crystal	space group	case	method	vacuum work function [eV]
PdCu8Sn3	Cmcm	(001) surface	ML-r²SCAN	4.5
Ti2NbV2Sb2Mo(0001) slab	R-3m, no. 166	-	ML-r²SCAN	3.6